## Ba2Na4O24Ti5V4 [Immm]
ML-r2SCAN+rVV10 results
E(VB) − E(VB−1): 0.004 eV

## Cl6GdKRb2 [Fm-3m]
ML-r2SCAN+rVV10 results
E(VB) − E(VB−1): 0.001 eV

## AsGa2Hf4Ni4Sb [I-42m]
ML-r²SCAN results
E(VB) − E(VB−1): 0.003 eV

## Br4Cl2Cs2Hf [P3]
ML-r2SCAN+rVV10 results
E(VB) − E(VB−1): 0.013 eV

## Sc2Sn3TeO12 [Cmmm]
ML-r²SCAN results
E(VB) − E(VB−1): 0.366 eV

## AsMgO6V [P-31c]
ML-r²SCAN results
E(VB) − E(VB−1): 0.000 eV

## NaHfO(PO4) [C2/c]
ML-r²SCAN results
E(VB) − E(VB−1): 0.069 eV

## Br3GeRb [R3c]
ML-r2SCAN+rVV10 results
E(VB) − E(VB−1): 1.683 eV

## Ga2O7RaSb2 [R32]
ML-r²SCAN results
E(VB) − E(VB−1): 0.383 eV

## La2O6PdTi [Fm-3m]
ML-r²SCAN results
E(VB) − E(VB−1): 0.004 eV

## Sr5In4Te4S7 [Imm2]
ML-r2SCAN+rVV10 results
E(VB) − E(VB−1): 0.263 eV

## C8H14Bi2O5 [Cc]
ML-r2SCAN+rVV10 results
E(VB) − E(VB−1): 0.005 eV

## Ca2Sc2TeAs2Se [P-1]
ML-r2SCAN+rVV10 results
E(VB) − E(VB−1): 0.050 eV

## P16H36Ag2N4O5 [C2]
ML-r2SCAN+rVV10 results
E(VB) − E(VB−1): 0.217 eV

## AsO6RbU [P2_1/c]
ML-r²SCAN results
E(VB) − E(VB−1): 0.001 eV

## H42O2OsP2Si18 [P-1]
ML-r2SCAN+rVV10 results
E(VB) − E(VB−1): 0.057 eV